Rh/AlGaN₂(0001̄) Schottky junction by ML-r²SCAN with HSE06 band edges (remark: this method failed a lab check) => Schottky barrier Φn 2.16 eV
LaPd5 on α-Ga2O3(0001) by ML-r²SCAN with HSE06 band edges (remark: this method failed a lab check) => Schottky barrier Φn 1.06 eV
Ca5Sb3 on H-terminated diamond(111) by ML-r²SCAN with HSE06 band edges (remark: this method failed a lab check) => Schottky barrier Φn 3.83 eV
LaH₂/InAs(100) Schottky junction by ML-r²SCAN with HSE06 band edges (remark: this method failed a lab check) => Schottky barrier Φn -0.72 eV